Approximate values from a learned model for possibly hypothetical materials (not simulated directly)

formula & space group & system & theory & remark & result \\
\hline
BaPbTi2O6 & Amm2 & - & ML-DFT (r2SCAN) & - & average linear thermal expansion coefficient at 300 K 8.9 ppm/°C \\
Ti7FN8 & Fm-3m & N migration by the vacancy mechanism, path: the easiest & ML-r²SCAN on a learned potential's paths & - & migration energy barrier 2.95 eV \\
Na$_6$Cd$_4$(O$_2$)(SO$_4$)$_6$ & P3, No. 143 & - & ML-DFT (r2SCAN) & - & formation energy from the elements -1.67 eV/atom \\
amorphous Bi-Ge-Sb alloy (30 at.% Ge and 7 at.% Sb, balance Bi) & - & - & ML-r²SCAN with HSE06's shift & a learned potential made the glass; this method failed a lab check & estimated Tauc band gap 0.55 eV \\